# Learned estimates of DFT results for possibly hypothetical materials

amorphous La54Al33Hf13 oxynitride with 62% N was studied in ML-r2SCAN with HSE06's shift (remark: a learned potential made the glass; this method failed a lab check), where its predicted optical band gap (Tauc) equals 3.05 eV.